These calculated values have been blurred a little, so none is exact.

Result for the N-on-As or N-on-P substitutional defect at the interface of In₀.₅Ga₀.₅P on (001) GaAs (0.78×10¹⁴ per cm²), approximate r²SCAN level, interface segregation energy with respect to a bulk-like site in GaAs: -0.3 eV.
Evaluating the interface segregation energy with respect to a bulk-like site in GaAs for Al in place of Ga or In at the interface of In0.5Ga0.5P on GaAs(001) (1.56×10¹⁴ per cm²) with approximate HSE06 gives -0.1 eV.
We consider the Zn-on-Al or Zn-on-Ga substitutional defect at the interface of AlAs on (001) GaAs (0.78×10¹⁴ per cm²), for which the approximate r²SCAN interface segregation energy with respect to a bulk-like site in GaAs is about 0.06 eV.
The value we adopt for the approximate r²SCAN interface segregation energy E_seg with respect to bulk Si of zinc occupying the silicon site at the interface of GaP grown on (001)-oriented silicon (0.84×10¹⁴ per cm²) is -1.40 eV.
Approximate r²SCAN predicts the interface segregation energy with respect to a bulk-like site in In₀.₅Al₀.₅As for the N-on-As or N-on-P substitutional defect at the interface of In₀.₅Al₀.₅As on (001) InP (1.43×10¹⁴ per cm²) to be about 0.27 eV.
In approximate HSE06, the interface segregation energy E_seg with respect to bulk Ge associated with Sn in place of Ge or Si at the interface of Si0.5Ge0.5 on Ge(001) (1.55×10¹⁴ per cm²) (remark: the alloy is an ordered stand-in) is about -0.04 eV.
